Estimates for ideal, clean interfaces

Calculations on hexagonal Tm(101̄1) on a monoclinic CuAl(112̄) substrate with surrogate r2SCAN+rVV10 yield a work of separation of 3.1 J/m². With surrogate r2SCAN+rVV10, we obtain for Pm-3m NbRh3(100) on R-3m As(0001) a work of separation of 2.6 J/m². Calculations on Fm-3m Rh(110) on I41/amd SrCu2O2(101) with surrogate r2SCAN+rVV10 (remark: this method failed a lab check: work of separation) yield a work of separation of 1.6 J/m². Calculations on tetragonal Nb₅Ge₃(110) on a rhombohedral Ga₇Te₁₀(011̄2) substrate with surrogate r2SCAN+rVV10 (remark: this method failed a lab check: work of separation) yield a work of separation of 2.4 J/m². With surrogate r2SCAN+rVV10, we obtain for orthorhombic V₃B₄(001) on a tetragonal MnIr(110) substrate a work of separation of 4.8 J/m². With surrogate r2SCAN+rVV10, we obtain for orthorhombic Y₃Ge₄(001) on a tetragonal PdHg(111) substrate a work of separation of 2.6 J/m². With surrogate r2SCAN+rVV10, we obtain for tetragonal Nb₃B₂(100) on a hexagonal BaAgSb(101̄2) substrate (remark: this method failed a lab check: work of separation) a work of separation of 2.1 J/m². Calculations on orthorhombic PdSe₂(001) on a tetragonal Ba₂ZnN₂(001) substrate with surrogate r2SCAN+rVV10 yield a work of separation of 1 J/m². Calculations on cubic Ba₃SnO(100) on a tetragonal BaSrTi₂O₆(110) [perovskite (100)] substrate with surrogate r2SCAN+rVV10 (remark: this method failed a lab check: work of separation) yield a work of separation of 2.7 J/m². With surrogate r2SCAN+rVV10, we obtain for cubic YP(100) on an orthorhombic Nb₃B₄(001) substrate a work of separation of 2.4 J/m². Calculations on hexagonal Pd₂Si(0001) on a hexagonal Ti₃AlC₂(0001) substrate with surrogate r2SCAN+rVV10 yield a work of separation of 4.1 J/m². Calculations on hexagonal Os(0001) on a cubic Ge(111) substrate with surrogate r2SCAN+rVV10 (remark: this method failed a lab check: work of separation) yield a work of separation of 2.9 J/m². With surrogate r2SCAN+rVV10, we obtain for Fd-3m YRh2(100) on P-4m2 Si3Ge(110) [diamond structure (100)] (remark: this method failed a lab check: work of separation) a work of separation of 4.4 J/m². Calculations on cubic Cu(110) on a tetragonal MnF₂(110) substrate with surrogate r2SCAN+rVV10 (remark: this method failed a lab check: work of separation) yield a work of separation of 0.8 J/m². With surrogate r2SCAN+rVV10, we obtain for hexagonal ZrB₂(101̄1) on a cubic Rh(111) substrate a work of separation of 5 J/m². With surrogate r2SCAN+rVV10, we obtain for trigonal Ni₂In₃(101̄0) on an orthorhombic SrY₂O₄(100) substrate (remark: this method failed a lab check: work of separation) a work of separation of 0.9 J/m². Calculations on cubic HfPdSn(110) on an orthorhombic GdScO₃(100) substrate with surrogate r2SCAN+rVV10 yield a work of separation of 1.8 J/m². With surrogate r2SCAN+rVV10, we obtain for Im-3m Ir3Ge7(110) on P63/mmc Tc(0001) a work of separation of 3.5 J/m². With surrogate r2SCAN+rVV10, we obtain for tetragonal Sr₃Ti₂O₇(001) on a trigonal PbSb₂O₆(101̄2) substrate a work of separation of 1.3 J/m². Calculations on Cmcm ScGe2(010) on P63mc GaN(10-10) with surrogate r2SCAN+rVV10 (remark: this method failed a lab check: work of separation) yield a work of separation of 2.1 J/m². Calculations on Pnnm NiSb2(010) on Fm-3m Li3Sb(110) with surrogate r2SCAN+rVV10 (remark: this method failed a lab check: work of separation) yield a work of separation of 0.9 J/m². Calculations on Cu₃Au(111)/fluorite-type NiSi₂(111) with surrogate r2SCAN+rVV10 (remark: this method has passed no lab check, and failed one on pairs that react) yield a work of separation of 2.6 J/m². Calculations on P63/mmc YCuO2(11-22) on Pm-3m BaSnO3(100) with surrogate r2SCAN+rVV10 yield a work of separation of 2.1 J/m². With surrogate r2SCAN+rVV10, we obtain for hexagonal Ti₂InN(101̄0) on a cubic PtIn₂(110) substrate a work of separation of 1.5 J/m². Calculations on hexagonal Pt₂Si₃(101̄0) on a hexagonal Mg(0001) substrate with surrogate r2SCAN+rVV10 yield a work of separation of 1.8 J/m². With surrogate r2SCAN+rVV10, we obtain for cubic Al(110) on a tetragonal ZnSiAs₂(101) substrate (remark: this method failed a lab check: work of separation) a work of separation of 0.9 J/m². With surrogate r2SCAN+rVV10, we obtain for Pm-3m LuMg(110) on Pm-3m YAg(110) a work of separation of 2.5 J/m². Calculations on tetragonal Cr₅B₃(001) on a cubic TiRe(111) substrate with surrogate r2SCAN+rVV10 yield a work of separation of 5.8 J/m². Calculations on I4/m Ta4N5(100) on P-3m1 BaMg2P2(10-11) with surrogate r2SCAN+rVV10 (remark: this method failed a lab check: work of separation) yield a work of separation of 1.3 J/m². Calculations on Cmcm Hf3AlN(001) on Fm-3m Pt(100) with surrogate r2SCAN+rVV10 yield a work of separation of 6 J/m². With surrogate r2SCAN+rVV10, we obtain for W(110) [Im3̄m] on a cubic ZrB₁₂(100) substrate a work of separation of 5.1 J/m². Calculations on tetragonal Ta₂B(001) on a TaN(101̄0) [P6̄m2] substrate with surrogate r2SCAN+rVV10 yield a work of separation of 4.3 J/m².